# Estimates from a network trained on simulations for materials that may not exist (not first-principles results)

At the ML-r²SCAN level, intermetallic DyMg2In [P63/mmc] (remark: 4f levels left out) shows an estimated bandgap of 0.00 eV.

At the ML-r²SCAN with HSE06's shift level, amorphous Sb54Ge13S21Se12 (remark: a learned potential made the glass; this method failed a lab check) shows an estimated E_Tauc of 0.42 eV.